Estimates, from a fitted model

For each compound: ML-estimated lowest direct gap [eV]; ML-estimated formation enthalpy [eV/at.]
TeSe2: 1.2, -0.03
Cd0.25Ag0.75CoO2.058: 1.7, -0.98
(GeH3NH3)3Sb2I9: 2.1, -0.29
V1.88Ti0.12O3: 0.9, -2.60
BaErCuSe3: 2.2, -1.78
HoAg3Br6: 3.4, -1.17
Al2Hg2Te3Se2: 1.3, -0.52
FeP4N2O4: 2.9, -1.24
Ge0.27Sn0.73S: 1.4, -0.50
GeS0.7Se0.3: 1.4, -0.34
NaGdS1.92Te0.08: 3.2, -2.03
GeS0.25Se0.75: 1.3, -0.30
Zn0.45Co0.55Se: 1.3, -0.54
Cr2Fe3AgSnO10: 2.0, -1.81
GaSe0.4I0.6: 2.2, -0.62
In6GeTe10: 1.1, -0.37
Ge3P3Rh: 1.4, -0.41
orthorhombic GeS0.07Se0.93 (Pnma): 1.2, -0.29
SnPd2Se6: 1.1, -0.34
Ba2YGaS4.9Se0.1: 3.0, -2.04
Ce2Er4Si3S15: 2.0, -1.86
NiCaSiTe4: 0.9, -0.63
Ta3B3N8: 2.3, -1.01
SrYSe3Cu: 2.3, -1.76